Estimates, from a fitted model

# ML-estimated melting point [K]
YbCd2 = 1012
Nd3Se4 = 2088
Co3Pb2Br13 = 559
NiCo7 = 1675
Na3CeAs2 = 1249
SeF4 = 250
CuAs2O6 = 1231
Cu1.782Ag0.018Se (space group Fm-3m) = 1215
SO (sulphur monoxide) = 289
LiBr0.11I0.89 = 747
Ga2Zr2O7 = 1966
S3ClF15 = 161
AgSmO2 = 1996
BiAu = 692
Zr2Sn = 2208
TbAgHfS4 = 1632
KLiC3SeN4 = 434
TiTe4 = 1118
AlIrSe2 = 1560
Nd4CuCd = 953
CaCoSiO4 = 1725
Rb2Zn2O3 (space group C2/c) = 1254
HAu = 616
Cu2SBr2 = 702
AuGe2 = 756
AgScS2 (space group Pna21) = 1432
LuNi = 1466
Cs2H5F7 = 327
CsCoBr3 = 807
FeSb (iron monoantimonide) = 1295
Tb2Ru2O7 (terbium ruthenate) = 2017
Co5Sb3 = 1340